{"formula": "lanthanum palladium arsenide LaPd8As2", "sg": "C2/m", "xc": "ML-DFT-r2SCAN", "intraband plasma frequency [eV]": 3.35}